Approximate values from a learned model for possibly hypothetical materials:

| crystal | space group | theory | resistivity at 300 K [μΩ cm] |
|---|---|---|---|
| Ge2Hf2Pd | P4/mbm | ML-PBEsol | 66 |
| PuTe2 | P4/nmm | ML-PBEsol | 40.7 |
| Mn2RhRu | P4/mmm | ML-r²SCAN | 14.8 |
| Ga2Mn | Cmcm | ML-PBEsol | 45.6 |
| LaSc2 | R3 | ML-PBEsol with spin–orbit coupling | 165 |
| BiMgRu | P4/nmm | ML-r²SCAN | 43.3 |
| IrNZr3 | Cmcm | ML-r²SCAN | 50 |
| C3Hf2Zr | P-3m1 | ML-r²SCAN | 14.0 |
| Pu2Sb3Ti | Pbcm | ML-PBEsol | 111 |
| B4C2Mo3Ti6 | P4/mbm | ML-PBEsol | 31.3 |
| AlNa3N4 | Cmmm | ML-r²SCAN | 36.8 |
| Cu2ZnZr | I4/mmm | ML-r²SCAN | 25.8 |